# Machine-learning estimates for possibly hypothetical materials (not calculations)

* PdSn(101̄0) slab in P6₃/mmc: ML-DFT-r2SCAN adsorption energy of S by r2SCAN -0.32 eV
* AlHf₄N₃(0001) slab in P6₃/mmc: ML-DFT-r2SCAN adsorption energy of H by r2SCAN -1.45 eV
* ZrAsS(011) slab in Immm: ML-BEEF-vdW, on RPBE's structures adsorption energy of CO by BEEF-vdW -0.53 eV
* YOsAl₂(010) slab in Cmcm: an ML model of the study of adsorption in HSE06 (starting from r2SCAN's structures) adsorption energy of H by HSE06 -0.71 eV
* Pd₂Nb₅Mo₂N₆(0001) slab in R3m: ML-RPBE adsorption energy of OH by RPBE 0.64 eV
* Y2Te3 in Fddd, (013) surface: an ML model of the study of adsorption in HSE06 (starting from r2SCAN's structures) adsorption energy of CO by HSE06 -0.60 eV
* Cu₃GeO₆(123̄2) slab in R3̄: ML-DFT-r2SCAN adsorption energy of H2O by r2SCAN -0.93 eV
* Ta₂O₅ (tantalum pentoxide) in C2/c, (101) slab: an ML model of the study of adsorption in HSE06 (starting from r2SCAN's structures) adsorption energy of H2O by HSE06 -0.91 eV
* LaPtThN₃(001) slab in P1̄: ML-DFT-r2SCAN adsorption energy of C by r2SCAN 3.20 eV
* La2Pt2Cu in C2/m, (100) surface: ML-RPBE adsorption energy of S by RPBE -2.50 eV
* Ti₃Ir(100) slab in Pm3̄n: ML-RPBE adsorption energy of S by RPBE -3.24 eV
* Sc₄As₃Se(010) slab in Cmmm: ML-RPBE adsorption energy of N by RPBE 0.87 eV